# Values estimated by a neural network for materials that may not exist (not first-principles results)

When a β-Al<sub>0.5</sub>In<sub>0.25</sub>Ga<sub>1.25</sub>O<sub>3</sub>/β-In<sub>0.5</sub>Ga<sub>1.5</sub>O<sub>3</sub> heterostructure, strained to β-In<sub>0.25</sub>Ga<sub>1.75</sub>O<sub>3</sub> (001) is calculated with an ML model of a dielectric-dependent hybrid + SOC (remark: this method failed a lab check), the electron barrier from the first layer into the second is -0.5 eV.